Si0.46875Ge0.5Sn0.03125/Si on Ge(001) by ML-HSE06 with spin–orbit coupling (remark: this method failed a lab check) -> hole barrier from the first layer into the second 0.26 eV
Zn0.375Cd0.625S0.0625Se0.9375/CdxMg1−xS (x = 0.25) heterojunction, strained to ZnS0.25Te0.75 (110) by ML-HSE06 with spin–orbit coupling (remark: this method failed a lab check) -> hole barrier from the first layer into the second 1.04 eV
In0.0625Ga0.9375As/In0.25Ga0.75As0.0625P0.9375 on GaAs(110) by ML-HSE06 with spin–orbit coupling (remark: this method failed a lab check) -> hole barrier from the first layer into the second 0.41 eV
In0.1875Al0.0625Ga0.75As/Ge heterojunction, strained to GaAs (001) by ML-HSE06 with spin–orbit coupling (remark: this method failed a lab check) -> hole barrier from the first layer into the second -0.51 eV
AlAs1−xSbx (x = 0.8125)/In0.4375Al0.5625As0.25Sb0.75 heterojunction, strained to GaSb (001) by ML-HSE06 with spin–orbit coupling (remark: this method failed a lab check) -> hole barrier from the first layer into the second -0.22 eV
Zn0.3125Cd0.6875S0.4375Te0.5625/AlxGa1−xAs (x = 0.1875) heterojunction, strained to InP (001) by ML-HSE06 with spin–orbit coupling (remark: this method failed a lab check) -> hole barrier from the first layer into the second -0.32 eV
AlAs1−xPx (x = 0.1875)/Al0.3125Ga0.6875As0.0625Sb0.9375 heterojunction, strained to In0.555Ga0.445As (001) by ML-HSE06 with spin–orbit coupling (remark: this method failed a lab check) -> hole barrier from the first layer into the second -1.13 eV
MgxZn1−xO (x = 0.3125)/AlxGa1−xN (x = 0.125) heterojunction, strained to ZnO (10−10) by ML-HSE06 with spin–orbit coupling (remark: this method failed a lab check) -> hole barrier from the first layer into the second -0.20 eV
InAs0.375P0.625/In0.8125Ga0.1875As0.5625P0.4375 on InP(001) by ML-HSE06 with spin–orbit coupling (remark: this method failed a lab check) -> hole barrier from the first layer into the second -0.05 eV
In0.3125Al0.5Ga0.1875As/GaAs1−xSbx (x = 0.9375) heterojunction, strained to GaSb (001) by ML-HSE06 with spin–orbit coupling (remark: this method failed a lab check) -> hole barrier from the first layer into the second -0.59 eV
InxGa1−xAs (x = 0.4375)/ZnxMg1−xSe (x = 0.75) heterojunction, strained to GaAs (001) by ML-HSE06 with spin–orbit coupling (remark: this method failed a lab check) -> hole barrier from the first layer into the second 1.25 eV
AlxGa1−xAs (x = 0.375)/GaAs1−xPx (x = 0.5625) heterojunction, strained to GaAs (110) by ML-HSE06 with spin–orbit coupling (remark: this method failed a lab check) -> hole barrier from the first layer into the second -0.03 eV
InAs1−xPx (x = 0.0625)/AlSb heterojunction, strained to InAs (110) by ML-HSE06 with spin–orbit coupling (remark: this method failed a lab check) -> hole barrier from the first layer into the second -0.29 eV
In0.375Ga0.625As0.3125Sb0.6875/GaAs heterojunction, strained to In0.125Ga0.875As (001) by ML-HSE06 with spin–orbit coupling (remark: this method failed a lab check) -> hole barrier from the first layer into the second 0.92 eV
Sn/Si0.28125Ge0.71875 on Si(110) by ML-HSE06 with spin–orbit coupling (remark: this method failed a lab check) -> hole barrier from the first layer into the second 0.48 eV
Ge/AlxGa1−xAs (x = 0.75) heterojunction, strained to GaAs (001) by ML-HSE06 with spin–orbit coupling (remark: this method failed a lab check) -> hole barrier from the first layer into the second 1.07 eV